Estimates, from a fitted model

ML-estimated atomic volume Ω [Å³]
SrFeSO is 18.81
Tb2In16Pd7 is 20.7
SrZnCO3F2 is 11.71
FeH8F2O4 is 8.43
FeBi2Se2FCl4 is 24.6
TmH4S2NO8 is 10.55
C4Cl2H18O22Se6V3 is 11.25
Cl2O4P2PdRb2 is 21.2
AlRu5N17O16 is 15.11
H18SnC10Br2N4O2 is 11.03
Nd2EuPdO5 is 14.20
NaScS2O8 is 12.91
In6SbH5S2N2 is 18.54
LiSiSeO3F3 is 12.37
Ge3W is 16.01
CdH7C2NCl2O2 is 11.33
KCN0.6O0.4 is 19.70
C7H9F2O4P is 9.88
Er3Ga10Si4Ni11.6Ir17.4 (P4/nmm, #129) is 13.94
NaMgYAs2O11 is 14.34
Ni(PO3)2 is 11.40
RbMg2H2C3OCl3 is 17.93
DySi2C2 is 12.92
Li2IrF6 (lithium hexafluoroiridate(IV)) is 10.91